Throughout this document, values are a machine-learned model's estimates of what the named functional would produce, not calculations or measurements. Some random noise has been added.

The table lists the ML-HSE06 pairing energy (energy cost of separating the pair) for neutral pair from neutral constituents for the (Re_Si + Fe_i) complex in zincblende Si0.5Ge0.5 (F-43m, cubic, alloy in an ordered configuration) as 2.11 eV.
ML-HSE06 puts the binding energy (positive if they attract) (between neutral defects) for an Al interstitial neighboring substitutional Zr in Ge at about 2.87 eV.
[ML-HSE06] The binding energy of the complex (neutral defects, energy cost of separating the pair) for the complex formed by a substitutional Sc dopant and a substitutional Co dopant in diamond cubic Si is 1.63 eV.
The table lists the ML-HSE06 binding energy (positive if they attract) (between neutral defects) for gallium incorporated on the germanium sublattice adjacent to a tungsten interstitial (Ga$_\text{Ge}$–W$_\text{i}$) in zincblende SiGe (#216, ordered alloy phase) as about 1.20 eV.
For the vacancy-centred P2BiV cluster in Ge, we find the ML-HSE06 vacancy-dopant cluster binding energy (amount by which the neutral cluster lies below all its isolated neutral parts) to be about 4.9 eV.
According to ML-HSE06, the E_b for neutral pair from neutral constituents (positive if bound) for a complex of a substitutional Re atom and a substitutional Na atom (Re_Si–Na_Si) in diamond cubic silicon equals 1.98 eV.
With ML-HSE06, the pair binding energy (energy released on pairing) for neutral defects for a rhenium-on-silicon substitution next to a gold-on-silicon substitution in zinc-blende Si$_{0.5}$Ge$_{0.5}$ (an ordered alloy) is about 0.64 eV.
In the case of O incorporated on the Ge sublattice next to Sr incorporated on the Ge sublattice in zinc blende Si0.5Ge0.5 (F-43m, modeled as an ordered alloy), the complex binding energy for neutral pair from neutral constituents (energy cost of separating the pair) from ML-HSE06 is about 3.43 eV.
ML-HSE06 overall cluster binding energy (all species neutral, positive when more stable than the fully separated parts) for the dopant-decorated vacancy MgSb2V in diamond cubic silicon: about 5.9 eV.
If you need the E_b for neutral pair from neutral constituents (> 0 is attractive) for a substitutional Re dopant complexed with a substitutional Ge dopant in Si-I, ML-HSE06 gives -0.07 eV.
For F in an interstitial position neighboring Cr in an interstitial position in α-Ge, ML-HSE06 gives the complex binding energy for neutral defects (isolated defects minus complex) as 1.0 eV.
Question: For the Pd–Ta complex (Pd_Ge–Ta_i) in Ge, what is the binding energy (positive if they attract) (between neutral defects) in ML-HSE06? Answer: 2.0 eV.
